Compound & Symmetry & System & Method & Remark & Result \\
\hline
In2 P4 Sn1 Zn1 & P$\bar{4}$2m, no. 111 & - & ML-hybrid DFT (HSE06) & - & estimated E$_g$ 1.27 eV \\
YMoN3 & R3c & at 300 K & ML-DFT (r2SCAN) & - & monoisotopic lattice thermal conductivity 6.9 W/m-K \\
MgBON & Pca21 & - & ML-DFT (r2SCAN) & - & shear modulus G 130 GPa \\
(112) Be16 Ge1 Te32 Zn15 surface & I$\bar{4}$m2, no. 119 & - & ML-DFT (r2SCAN) & - & surface energy per unit area 0.40 J m⁻² \\
Ge1 Ta1 Te1 & P4/nmm, no. 129 & - & ML-DFT (r2SCAN) & - & room-temperature resistivity 33.3 μΩ-cm \\
C$_4$H$_6$AgBr$_3$O$_3$S & P$\bar{1}$, no. 2 & - & ML-r²SCAN+rVV10 & - & bulk modulus B$_0$ 15.0 GPa \\
Au1 Ba5 O1 P2 & Cmc2$_1$, no. 36 & - & ML-r²SCAN+rVV10 & - & shear modulus G 13.7 GPa \\
F2 H8 Mo13 O1 & C2/c, no. 15 & - & ML-r²SCAN+rVV10 & - & estimated E$_g$ 0.00 eV \\
Ca1 O8 P2 Zn2 & P$\bar{3}$, no. 147 & - & ML-DFT (r2SCAN) & - & shear modulus G 26.5 GPa \\
Si0.96875Ge0.03125/Si0.71875Ge0.28125 on Ge(110) & - & - & ML-HSE06 + spin-orbit coupling & this method failed a lab check & ΔE$_v$ (Si$_{0.96875}$Ge$_{0.03125}$ relative to Si$_{0.71875}$Ge$_{0.28125}$) -0.12 eV \\
(001) Nb15 Sn2 Zn3 surface & P4$_2$/m, no. 84 & - & ML-DFT (r2SCAN) & - & surface energy per unit area 2.07 J m⁻² \\
La3 Ni6 Ru1 Si2 & R$\bar{3}$m, no. 166 & - & ML-DFT (r2SCAN) & - & unscreened plasma frequency 2.84 eV \\
Ge2 Hf6 Mn1 & P$\bar{6}$2m, no. 189 & neutral Ge vacancy (V$_\text{Ge}$), germanium-rich environment & ML-DFT (r2SCAN) & - & energy of formation 3.83 eV \\
ZnO(000$\bar{1}$) with a VNi$_2$Ga overlayer & - & - & ML-r²SCAN with HSE06 band edges & this method failed a lab check & n-type Schottky barrier height 0.02 eV \\
P63/mmc Os(10-11) on Cmc21 Al4CO4(110) & - & - & ML-r²SCAN+rVV10 with HSE06 band edges & this method failed a lab check & n-type Schottky barrier height 2.75 eV \\
amorphous cobalt-sodium (89 at.% Co and 11 at.% Na) & - & - & ML-DFT (r2SCAN) & a learned potential made the glass & energy of formation ΔE$_f$ 0.20 eV/atom \\
Ni3 Se2 Te2 V1 & Cmm2, no. 35 & - & ML-DFT (r2SCAN) & - & unscreened plasma frequency 1.91 eV \\
As2 Be1 Ge1 & I$\bar{4}$2d, no. 122 & substitutional O on the As site (O$_\text{As}$), at the defect's most favorable μ limit & ML-r²SCAN+rVV10 with HSE06 band edges & further charges may be stable & midgap formation energy 3.71 eV \\
tetragonal SnF$_4$(001) with a hexagonal WSe$_2$(0001) overlayer, coincidence cell 2 & - & - & ML-r²SCAN+rVV10 with HSE06 band edges & - & ΔE$_v$ (WSe$_2$ relative to SnF$_4$) 5.44 eV \\
Bi & R$\bar{3}$m, no. 166 & dilute limit of Ag doping & ML-r²SCAN+rVV10 & - & heat of solution with respect to the pure elemental solute 1.09 eV \\
Ta & Im-3m & dilute Pd solute & ML-DFT (r2SCAN) & - & heat of solution with respect to the pure elemental solute -0.74 eV \\
F6 Li1 Sb1 & R$\bar{3}$, no. 148 & Sb-on-Li antisite (Sb$_\text{Li}$) & ML-r²SCAN with HSE06 band edges & further charges may be stable & acceptor level (0/-1) above E$_v$ 6.38 eV \\
Cu1 Li2 S4 Sb1 & I$\bar{4}$2m, no. 121 & - & ML-DFT (r2SCAN) & - & E$_{form}$ -0.74 eV/atom \\
P21 HfZrO4(10-2) [ferroelectric hafnia (210)] on P42/ncm AuBr(001) & - & - & ML-r²SCAN+rVV10 with HSE06 band edges & - & ΔE$_v$ (HfZrO$_4$ relative to AuBr) -1.39 eV \\